Machine-learning estimates, not calculations

{"formula": "zircon-type ZrSiO₄", "case": "migration of the Pd interstitial, q = 0", "xc": "ML-predicted DFT (r2SCAN)", "migration barrier [eV]": 0.14}
{"formula": "rutile GeO₂", "case": "migration of the H interstitial, q = -1", "xc": "ML-estimated DFT (r2SCAN)", "migration barrier [eV]": 0.7}
{"formula": "3C-SiC", "case": "diffusion of the Fe_C-V_C complex, q = +3", "xc": "ML-estimated hybrid DFT (HSE06)", "migration barrier [eV]": 6.18}
{"formula": "diamond-cubic C", "case": "diffusion of the Ba_C-V_C complex, q = -2", "xc": "ML-DFT (r2SCAN)", "migration barrier [eV]": 9.13}